Machine-learning estimates, not calculations

* ZrSiO4 (I41/amd), migration of interstitial gallium, zircon-type, charge -1: surrogate HSE06 rate-limiting migration barrier 0.46 eV
* α-Al2O3, nearest-neighbor pair of a Cr atom at an interstitial site and substitutional Si on the O sublattice: ML-HSE06 binding energy associated with Si_O(+2) + Cr_i(+2) → Si_O–Cr_i(+4) 0.32 eV
* monoclinic HfO2 (P21/c), substitutional Ta on the Hf sublattice beside P on the Hf site: ML-predicted HSE06 (remark: shallow levels aren't counted) transition level above valence band (+2/0) 3.91 eV
* cubic In2O3, nearest-neighbour configuration of a single S atom replacing O and Cu on the In sublattice: surrogate HSE06 pair binding energy (Cu_In(0) + S_O(+6) → Cu_In–S_O(+6)) 3.52 eV
* SnO (P4/nmm), Ge_int in the +4 charge state, tetragonal: ML-r2SCAN migration barrier 1.17 eV
* cubic diamond (C), Ga on C's site next to interstitial Li: estimated HSE06 E_B (neutral) 5.6 eV
* hafnon, HfSiO4, nearest-neighbour configuration of Y occupying one Hf site and the Nb-on-Si substitution: ML-HSE06 fixed-charge binding energy for Nb_Si(-1) + Y_Hf(-1) → Nb_Si–Y_Hf(-2) -0.11 eV
* bixbyite Y2O3, Mn_Y-Zn_Y pair: ML-estimated HSE06 binding energy associated with Mn_Y(+1) + Zn_Y(+1) → Mn_Y–Zn_Y(+2) 0.5 eV
* wurtzite GaN, nearest-neighbour pair of an extra Li atom between lattice sites and Ti on the Ga sublattice: ML-estimated HSE06 binding energy (positive if they attract) (between neutral defects) 0.16 eV
* rutile SnO2 (P42/mnm), Zn_Sn-K_i complex: ML-HSE06 (remark: shallow levels aren't counted) +1/0 ionization level above the VBM 0.59 eV
* monoclinic Ga2O3, first-neighbour pair formed by the V_Ga defect and a single B atom replacing Ga: ML-estimated HSE06 binding energy with pair and constituents neutral 0.42 eV
* monoclinic ZrO2, La_Zr substitution next to substitutional Mo on the Zr sublattice: ML-predicted HSE06 pair binding energy (La_Zr(-1) + Mo_Zr(-1) → La_Zr–Mo_Zr(-2)) -0.03 eV
* diamond cubic Si (Fd-3m), Cu occupying one Si site with a single C interstitial as its nearest neighbour: ML-estimated HSE06 stabilization energy of the pair in Cu_Si(-1) + C_i(0) → Cu_Si–C_i(-1) 1.64 eV
* SiC (F-43m), O migration by the vacancy mechanism, 3C, on Si's site, paired with a vacancy of Si, charge 0: estimated r2SCAN migration barrier 5.23 eV
* MgO (Fm-3m), Br interstitial with charge +3, rock-salt: ML-estimated r2SCAN migration enthalpy 1.44 eV
* GeO2 (P42/mnm), Mo interstitial [+2], rutile: ML-predicted HSE06 long-range migration barrier 1.57 eV
* Sc2O3 (Ia-3), Bi migration by the interstitial mechanism, bixbyite, charge +1: surrogate HSE06 migration barrier 1.41 eV
* hexagonal BN, complex of Al on the B sublattice and an interstitial O atom at nearest-neighbour separation: surrogate HSE06 binding energy (attraction positive) for Al_B(0) + O_i(0) → Al_B–O_i(0) 0.91 eV
* zinc-blende GaSb, single Ge atom replacing Ga next to the Te-on-Sb substitution: ML-HSE06 complex binding energy for total charge 0 0.09 eV
* zinc-blende GaAs (F-43m), H_i defect and substitutional Sb on the Ga site side by side: ML-HSE06 (remark: shallow levels aren't counted) +3/+1 charge-state transition energy above the VBM 0.01 eV
* α-quartz SiO2, B_Si-Lu_Si complex: ML-predicted HSE06 reaction energy gain for B_Si(-1) + Lu_Si(-1) → B_Si–Lu_Si(-2) -0.62 eV
* orthorhombic YF3, W_int(+6): surrogate r2SCAN diffusion barrier 2.78 eV
* A-La2O3, nearest-neighbor pair of a Ta_La substitution and N on the O site: ML-estimated HSE06 binding energy (attraction positive) for N_O(-1) + Ta_La(+2) → N_O–Ta_La(+1) 0.88 eV
* rhombohedral LaAlO3, Zr_La-Cr_i pair: surrogate HSE06 binding energy (positive if they attract) (Zr_La(+1) + Cr_i(+2) → Zr_La–Cr_i(+3)) 0.35 eV